ML estimates for possibly hypothetical materials (not calculations):

CdZnSe2 [Pmn2_1], substitutional aluminum on the zinc site (Al_Zn), growth conditions giving the lowest defect formation energy by ML-r2SCAN+rVV10 with HSE06 band edges (remark: further charges may be stable) → formation energy with Fermi level at valence band top (charge +1) -1.25 eV
CdIn4P4Se [R3m], substitutional tin on the indium site (Sn_In), growth conditions giving the lowest defect formation energy by ML-r2SCAN+rVV10 with HSE06 band edges (remark: further charges may be stable) → formation energy with Fermi level at valence band top (charge +1) -0.79 eV
Ca5Si2N6 [C2/m], substitutional tin on the calcium site (Sn_Ca), growth conditions giving the lowest defect formation energy by ML-r2SCAN with HSE06 band edges (remark: further charges may be stable) → formation energy with Fermi level at valence band top (charge +1) 0.35 eV
Al2GeO4F2 [Pnma], substitutional titanium on the aluminum site (Ti_Al), growth conditions giving the lowest defect formation energy by ML-r2SCAN with HSE06 band edges (remark: further charges may be stable) → formation energy with Fermi level at valence band top (charge +1) -3.12 eV